Calculated results with some random noise added

When the C–S complex (CSi–SO) in α-quartz SiO2 (space group P3_221) is calculated with approximate hybrid DFT (HSE06) (remark: C_Si–S_O can rearrange into a lower defect), the association energy for (C(Si)-S(O))^• formed from C(Si)^× + S(O)^• (isolated defects minus complex) is 1.17 eV.

When W on Hf's site next to interstitial H in monoclinic HfO2 (space group P21/c) is calculated with approximate hybrid DFT (HSE06), the Ec − ε(0/+1) is 2.18 eV.